Estimates for ideal, clean interfaces

## Co (0001)–WSi₂ (101) interface
ML-predicted r²SCAN+rVV10 results
remark: this method has passed no lab check, and failed one on pairs that react
reversible work per unit area to separate the interface into two free surfaces: 4.2 J/m2